1. Ga14H26NiO6 [P-1, triclinic]: ML-r2SCAN+rVV10 predicted band gap 1.7 eV
2. HgCa2Se3 [Cc, monoclinic]: ML-r2SCAN+rVV10 predicted band gap 2.0 eV
3. BP [F-43m, cubic]: ML-hybrid DFT (HSE06) static dielectric constant 8
4. PdZn deposited on GaN(0001): ML-r2SCAN with HSE06 band edges (remark: this method failed a lab check) electron barrier 1.2 eV
5. HgPbCs2I6 [P1, triclinic]: ML-r2SCAN+rVV10 predicted band gap 1.9 eV
6. Cu4Mg62N8Si26 glass: ML-DFT (r2SCAN) (remark: a learned potential made the glass; the modulus is about 15% above a fully relaxed glass's) Young's modulus 66 GPa
7. Fe5Mn [P4/mmm, tetragonal], iron–manganese anti-site defect pair, charge: 0: ML-DFT (r2SCAN) energy to exchange two nearby atoms -0.2 eV
8. Ta2AlC deposited on InP(100): ML-DFT (r2SCAN) interface energy 0.4 J/m²
9. ZnMgTe2 [P-4m2, tetragonal]: ML-r2SCAN+rVV10 mean lattice thermal conductivity with one isotope of each element at 300 K by the Boltzmann equation in r2SCAN 12 W/(m K)
10. Os2Ti4O [Fd-3m, cubic]: ML-DFT (r2SCAN) bulk modulus 226 GPa
11. AuZn deposited on diamond(100): ML-DFT (r2SCAN) interface energy 4.3 J/m²
12. EuSi2 deposited on H-terminated diamond(110): ML-DFT (r2SCAN) interface energy 0.0 J/m²
13. Sb [R-3m, rhombohedral], Pd at infinite dilution: ML-r2SCAN+rVV10 heat of solution from its element 0.1 eV
14. Hf0.63Ca0.22La0.15O1.705 glass: ML-r2SCAN+rVV10 (remark: a learned potential made the glass) formation energy -3.7 eV/atom
15. Ga0.875Al0.125N/Al0.6875In0.3125N interface, pseudomorphic on GaN(10−10): ML-HSE06 with spin–orbit coupling (remark: this method failed a lab check) hole barrier from the first layer into the second 0.0 eV
16. Ti5Si4 (210) [Pnma, orthorhombic]: ML-DFT (r2SCAN) work function 4.2 eV
17. La0.59Si0.24Al0.17OxNy glass (N/(N+O) = 0.2): ML-hybrid DFT (HSE06) (remark: a learned potential made the glass) predicted gap with tail states 4.1 eV
18. ZnBe6MgSe8 [Pmn21, orthorhombic]: ML-DFT (r2SCAN) shear modulus 43 GPa
19. In0.375Al0.4375Ga0.1875N/Ga0.75In0.25N interface, pseudomorphic on GaN(10−10): ML-HSE06 with spin–orbit coupling (remark: this method failed a lab check) hole barrier from the first layer into the second -0.1 eV
20. LaSe on β-Ga2O3(001): ML-r2SCAN with HSE06 band edges (remark: this method failed a lab check) electron barrier 0.0 eV
21. Sn9S3N10 [P21/m]: ML-DFT (r2SCAN) bulk modulus 110 GPa
22. amorphous Al60La26Hf10Y4 oxynitride with 23% N: ML-r2SCAN+rVV10 (remark: a learned potential made the glass) density 5.0 g/cm³
23. Be2GeSiAs4 [I-4, tetragonal], antimony incorporated on the germanium sublattice, in the growth environment that most promotes this defect: ML-r2SCAN with HSE06 band edges (remark: further charges may be stable) formation energy with Fermi level in mid gap 0.9 eV
24. AlGaFe2O6 [P2, monoclinic]: ML-r2SCAN+U formation energy -2.2 eV/atom
25. Ru5Ta4Ge (110) [P4/mmm, tetragonal]: ML-DFT (r2SCAN) work function 4.6 eV
26. SrCaCu4Sb4Ir2 [P-3m1, trigonal]: ML-r2SCAN+rVV10 plasma frequency 3.9 eV
27. BiAgO2 [R-3m, rhombohedral], V_Ag migration, ion charge: 1, path: the easiest: ML-r2SCAN on a learned potential's paths migration barrier 0.6 eV
28. P4/mbm Mo3B2(110)/C2/c Y2GeO5(20-1) Schottky contact: ML-r2SCAN+rVV10 with HSE06 band edges (remark: this method failed a lab check) electron barrier 1.6 eV
29. Si0.54Mg0.46O1.54 glass: ML-DFT (r2SCAN) (remark: a learned potential made the glass) formation energy -2.9 eV/atom
30. In0.9375Al0.0625As0.875Sb0.125/Zn0.25Cd0.1875Mg0.5625S0.375Se0.625 interface, pseudomorphic on InAs0.8125Sb0.1875(001): ML-HSE06 with spin–orbit coupling (remark: this method failed a lab check) hole barrier from the first layer into the second 1.3 eV
31. Cr10N9 [Amm2, orthorhombic]: ML-DFT (r2SCAN) plasma frequency 1.6 eV